Surrogate-model predictions

monoclinic HfO2 (P21/c), Be_Hf-P_Hf pair by surrogate HSE06 (remark: shallow levels aren't counted) → charge transition level (-1/-3) below the conduction band minimum 1.24 eV
tetragonal rutile SnO2, Si substituting for Sn paired with Al at a site normally held by Sn at nearest-neighbour distance by ML-HSE06 (remark: shallow levels aren't counted) → distance of the 0/-1 level below the conduction band 1.64 eV
θ-Al2O3, nearest-neighbour pair of Sc at a site normally held by Al and one N atom in place of a host O atom by ML-HSE06 (remark: shallow levels aren't counted) → charge transition level (+3/+2) below the conduction band minimum 6.25 eV
zinc-blende GaAs, complex of an interstitial Cl atom and the Li_Ga substitutional defect at nearest-neighbour separation by estimated HSE06 (remark: shallow levels aren't counted) → transition level below conduction band (+1/0) 1.28 eV
MgO (Fm-3m), nearest-neighbor pair of interstitial Na and Sn on the Mg site by ML-estimated HSE06 (remark: shallow levels aren't counted) → transition level below conduction band (0/-1) 0.29 eV
zinc-blende AlAs, complex of the F-on-As substitution and F occupying one As site at nearest-neighbour separation by ML-HSE06 (remark: shallow levels aren't counted) → ε(+2/0) measured down from the conduction band edge 1.09 eV
bixbyite In2O3, complex of a Sc_In substitution and Ti substituting for In by ML-HSE06 (remark: shallow levels aren't counted) → energy of the +2/+1 transition below the conduction band bottom 2.45 eV
4H-SiC, Mg_Si-N_i pair by ML-estimated HSE06 (remark: shallow levels aren't counted) → ε(+1/0) measured down from the conduction band edge 2.57 eV